Cr3Fe10Pd3(100) (C2/m, #12) was studied in ML-r2SCAN meta-GGA, where its WF equals 4.22 eV.

Within ML-r2SCAN meta-GGA, TaNb6Sn(210) (Pm-3, #200) is found to have a WF of 4.04 eV.

Within ML-r2SCAN meta-GGA, Ca4SiO2(100) (P2/m, #10) is found to have a WF of 2.20 eV.

Within ML-r2SCAN meta-GGA, Sc2ZrH(001) (Immm, #71) is found to have a WF of 3.42 eV.

Within ML-r2SCAN meta-GGA, Hf2TaSi2(301) (P4/mbm, #127) is found to have a WF of 4.05 eV.

Within ML-r2SCAN meta-GGA, Nd6Nb4SiGe12B12Mo(103) (P4mm, #99) is found to have a WF of 4.04 eV.

LuRuGe(201) (Pnma, #62) was studied in ML-r2SCAN meta-GGA, where its WF equals 3.76 eV.

The (01-12) surface of Ba6CuS5 (P-3m1) was studied in ML-r2SCAN+rVV10, where its WF equals 1.97 eV.